Estimates from a network trained on simulations for known or invented materials (not calculations).

When a tetragonal ZnGeP$_2$ (100)/cubic SrF$_2$ (111) junction is calculated with ML-r²SCAN+rVV10 with HSE06 band edges, the valence-band edge of ZnGeP$_2$ above that of SrF$_2$ is 4.9 eV.